Machine-learning estimates, not calculations

Calculations on one Fe atom in place of a host Al atom directly beside the Si-on-Al substitution in wurtzite AlN with ML-HSE06 yield a binding energy, neutral complex from neutral partners of 2.9 eV. Calculations on Na migration by the interstitial mechanism in YOF (R-3m) (rhombohedral, charge +1) with ML-predicted r2SCAN yield a kinetic barrier to long-range diffusion of 1.95 eV. With estimated HSE06, we obtain for a nearest-neighbor pair of Ta substituting for Hf and As on the Hf site in monoclinic HfO2 (remark: shallow levels aren't counted) a transition level above valence band (-3/-4) of 5.65 eV. With ML-estimated HSE06, we obtain for the Sr_Ga-V_Ga pair in zinc-blende GaAs a fixed-charge binding energy for Sr_Ga(-1) + v_Ga(-1) → Sr_Ga–v_Ga(-2) of 0.68 eV.